Predictions of a model fitted to DFT.

| crystal | space group | theory | result |
|---|---|---|---|
| NaGd3ScTaSi2O13 | P-1 | ML-r2SCAN shifted to the HSE06 gap | direct-transition absorption onset at α = 1 × 10⁴ cm⁻¹ 5.96 eV |
| KNaSb2O6 | R-3 | ML-HSE06 | reflectivity below the band gap 0.0655 |